ML-r2SCAN predicts that CaLaTiPt₂ (P4/mbm) has an interband ε_2 at 5 eV of 9.4.

ML-r2SCAN predicts that Hf₂GeSb₃ (P4̄m2) has an interband ε_2 at 5 eV of 13.9.

ML-r2SCAN predicts that RbNa₂ (P6/mmm) has an interband ε_2 at 5 eV of 0.499.

ML-r2SCAN predicts that Y6CoPd2 (P21/c) has an interband ε_2 at 5 eV of 5.72.

ML-r2SCAN predicts that CaAg₂P₂ (I4/mmm) has an interband ε_2 at 5 eV of 8.02.

ML-r2SCAN gives V₄ZnC₂P (P6̄m2) an interband ε_2 at 5 eV of 12.7.

ML-r2SCAN gives LuOsPd (P6̄m2) an interband ε_2 at 5 eV of 7.97.

ML-r2SCAN predicts that Li₄Ac₃Ni₄ (Immm) has an interband ε_2 at 5 eV of 3.71.

ML-r2SCAN predicts that SrCa₈Zn₂ (C2/m) has an interband ε_2 at 5 eV of 2.58.

ML-r2SCAN predicts that Zr₄CBi₂As (P3̄m1) has an interband ε_2 at 5 eV of 10.6.

ML-r2SCAN predicts that Al₂MgZn (Fm3̄m) has an interband ε_2 at 5 eV of 1.31.

ML-r2SCAN gives IrGa₅ (I4/mcm) an interband ε_2 at 5 eV of 10.7.

ML-r²SCAN+rVV10 predicts that Sr2Bi3PtAu2 (P4/mmm) has an interband ε_2 at 5 eV of 6.64.

ML-r²SCAN+rVV10 gives Y4GeAsTe2 (P2/m) an interband ε_2 at 5 eV of 9.8.

ML-r2SCAN predicts that Mn₂₀Zn₂In₃Ge₃₀ (I4̄2m) has an interband ε_2 at 5 eV of 11.7.

ML-r²SCAN+rVV10 gives C20H20F6Se4NS8 (P-1) an interband ε_2 at 5 eV of 1.75.

ML-r2SCAN gives Tb₇MnGa₁₄Si₁₄Ni₃ (Pmm2) an interband ε_2 at 5 eV of 10.0.

ML-r2SCAN gives PuZn₃ (Pm3̄m) an interband ε_2 at 5 eV of 8.5.

ML-r2SCAN predicts that ZrAl₄Co₆Te (Pmmn) has an interband ε_2 at 5 eV of 9.9.

ML-r2SCAN predicts that PdTiAsB (P3) has an interband ε_2 at 5 eV of 9.3.

ML-r2SCAN predicts that Ta₄N₃ (C2/m) has an interband ε_2 at 5 eV of 8.26.

ML-r2SCAN gives Zr₅Ge₂Ga₂ (P6/mmm) an interband ε_2 at 5 eV of 11.2.

ML-r2SCAN gives CaZr₃Ag₄As₂Pt₃ (Pmm2) an interband ε_2 at 5 eV of 8.8.

ML-r2SCAN predicts that Mg₃ZrIr₂ (Pmc2₁) has an interband ε_2 at 5 eV of 7.21.

ML-r2SCAN gives Ca₂PtGaO₆ (P2₁/c) an interband ε_2 at 5 eV of 3.92.

ML-r2SCAN predicts that Zr₂MnIn (Pmma) has an interband ε_2 at 5 eV of 8.40.

ML-r2SCAN gives Mg₄In₃Sn (Pmma) an interband ε_2 at 5 eV of 1.40.

ML-r2SCAN predicts that BaCoZn2 (Cmcm) has an interband ε_2 at 5 eV of 4.20.

ML-r2SCAN predicts that MgZr2Ga2Ge7C (P63/mmc) has an interband ε_2 at 5 eV of 10.7.

ML-r2SCAN gives Ba₂La₅Zn₅Rh (Cmmm) an interband ε_2 at 5 eV of 5.01.

ML-r2SCAN gives La₁₂YIn₃ (P2/m) an interband ε_2 at 5 eV of 4.76.

ML-r2SCAN predicts that WCo₉Zn₂ (P4/mmm) has an interband ε_2 at 5 eV of 6.86.